Machine-learning estimates, not calculations

At the ML-r²SCAN+rVV10 level, orthorhombic HfSi₂(010)/tetragonal BaWO₄(112) (remark: this method failed a lab check: work of separation) shows a work of separation of 1 J/m^2.

At the ML-r²SCAN+rVV10 level, P63/mmc Co(10-10) on Fm-3m Rh2P(111) shows a work of separation of 2.8 J/m^2.